# Predictions of a model fitted to DFT for materials that may not exist (not calculations)

Calculations on TaPd$_5$Zn$_4$ in P4/mmm with ML-r²SCAN yield a transverse speed of sound of 2.4 km s⁻¹.